Properties predicted by machine learning for materials that may not exist

When Fe₅Sb₄ (No. 187) is calculated with ML-r2SCAN, the enthalpy of formation is 0.15 eV per atom.

When ScHfRhCu (No. 216) is calculated with ML-r2SCAN, the enthalpy of formation is -0.58 eV per atom.

We ran ML-r2SCAN+U on MnZrO₄ (No. 167) and found that its conduction-band effective mass is 1.89 m0.

We ran ML-r2SCAN on Y3Sc6Mn4Ge3Ru2 (P4/mmm) and found that its rigidity modulus is 52 GPa.

When Ag2GeTeSe2 (Imm2) is calculated with ML-r2SCAN+rVV10, the enthalpy of formation is -0.14 eV per atom.

We ran ML-r2SCAN on amorphous Zr₂₁Si₁₄P₆₅ (remark: a learned potential made the glass) and found that its mass per unit volume is 4.18 g/cm3.

We ran ML-r2SCAN on amorphous Fe₆₇Si₁₅P₁₈ (remark: a learned potential made the glass; the modulus is about 15% above a fully relaxed glass's) and found that its tensile modulus is 159 GPa.

We ran ML-r2SCAN+rVV10 on LaZnGeBr (No. 166) and found that its estimated energy band gap is 0.16 eV.

We ran ML-r2SCAN on Sc₂HfCo₂ (No. 15) and found that its estimated energy band gap is 0.00 eV.

When Pd₃S(001)/BiOF(001) is calculated with ML-r2SCAN+rVV10 with HSE06 band edges (remark: this method failed a lab check), the electron injection barrier is 1.07 eV.

We ran ML-r2SCAN+rVV10 on the Pt(111)–monolayer SnSe interface and found that its rigid work of separation is 1.91 J/m2.

We ran ML-r2SCAN on HgAl2S4 (I-4) and found that its isotopically pure average lattice thermal conductivity at 300 K (r2SCAN, BTE) is 2.64 W/mK.

When the point defect V_Cl in NaWO₄Cl (No. 12) is calculated with ML-r2SCAN with HSE06 band edges (remark: further charges may be stable), the transition level ε(0/+) measured from the VBM is 2.74 eV.

When the As₃Mn₂Sb₃O₁₄(112̄0) surface (No. 166) (from the bulk band edges) is calculated with ML-r2SCAN+U, the ionization potential (IP) is 5.98 eV.

When amorphous Ti₆₇W₃₃ is calculated with ML-r2SCAN (remark: a learned potential made the glass; the modulus is about 15% above a fully relaxed glass's), the tensile modulus is 109 GPa.

When Sc₂PbC MAX phase is calculated with ML-r2SCAN+rVV10, the rigidity modulus is 64 GPa.